Estimates, from a fitted model

The ML-estimated band gap of Gd₂SiSO₄ is 3.1 eV (room temperature).

The ML-estimated formation enthalpy of GdS2 is -1.91 eV per atom (room temperature).

The ML-estimated total thermal conductivity of CVFe₂ is 3.67 W/(m K) (room temperature).

The ML-estimated band gap of TiSO is 1.3 eV (room temperature).